None of the values below was calculated or measured; each is a machine-learned estimate of what the named method would yield. Some random noise has been added.

ML-estimated HSE06 defect binding energy (pair and separate parts all uncharged, positive means bound) for the first-neighbour pair formed by interstitial Mo and the S-on-O substitution in TiO2 (P42/mnm): 0.59 eV.
For the pairing energy (isolated neutral defects minus neutral pair, positive if bound) of the first-neighbour pair formed by substitutional Cl on the O site and one Ta atom in an interstitial position in cuprite Cu2O, ML-estimated HSE06 yields about -0.1 eV.
Question: For the Li interstitial paired with interstitial Ta at nearest-neighbour distance in CeO2 (Fm-3m), what is the binding energy (separated minus paired, all defects neutral) in ML-estimated HSE06? Answer: 0.76 eV.
Using ML-estimated HSE06, we find that the defect-defect binding energy for monolayer MoTe2 with Sb at a site normally held by Mo sitting right next to the Hf_Te substitutional defect (remark: all defects neutral) is about 2.1 eV.
Q: What is the ML-estimated HSE06 binding energy (drop in energy from two distant neutral defects to one neutral pair) for a single Nb atom replacing Mo paired with an interstitial Mo atom at nearest-neighbour distance in bulk 2H-MoS2? A: 1.2 eV.
The ML-estimated HSE06 data give the binding energy (cost of moving the two defects far apart, all species neutral) for the O_i defect and As at a site normally held by Se in adjacent positions in the ZnSe (F-43m) lattice as 1.45 eV.
The predicted defect-pair binding energy for substitutional Bi on the O site and one Hf atom in an interstitial position in adjacent positions in the La2O3 lattice (remark: all defects neutral), using ML-estimated HSE06, is about 3.34 eV.
The short answer is that the ML-estimated HSE06 binding energy (neutral pair relative to its separate neutral parts, positive if bound) for Y at a site normally held by B in the first coordination shell of the N monovacancy in BN (F-43m) is about 4.5 eV.
For anatase TiO2 containing As occupying one O site and the C-on-O substitution as nearest neighbours, the ML-estimated HSE06 binding energy (separated minus paired, all defects neutral) is 2.05 eV.
The value we adopt for the ML-estimated HSE06 neutral-pair binding energy of the 1NN complex of interstitial Zr with the vanadium-on-Si substitution in zircon, ZrSiO4 is about 1.83 eV.
Using ML-estimated HSE06, we find that the pair binding energy (neutral charge states, negative if unbound) for Fe at an interstitial site next to Cl on the O sublattice in Cu2O is 0.7 eV.
As for Sb at a site normally held by O and one Ru atom in place of a host Ti atom in adjacent positions in the anatase TiO2 lattice, the pair binding energy (energy of the isolated neutral defects minus that of the neutral pair) with ML-estimated HSE06 comes out at about 2.6 eV.
ML-estimated HSE06 predicts the complex binding energy (sum of the two neutral formation energies minus that of the neutral pair) for a complex of an adsorbed Sc atom and the Nb adatom at nearest-neighbour separation in monolayer MoS2 to be about 3.1 eV.
What does ML-estimated HSE06 give for the binding energy (neutral pair relative to its separate neutral parts, positive if bound) of the nearest-neighbour pair of one Zr atom in an interstitial position and one Fe atom in place of a host Mg atom in MgO? about 5.82 eV.
For Ge at a site normally held by La paired with the Ni_i defect at nearest-neighbour distance in La2O3 (P-3m1), the ML-estimated HSE06 pair binding energy (energy of the isolated neutral defects minus that of the neutral pair) is about 1.9 eV.
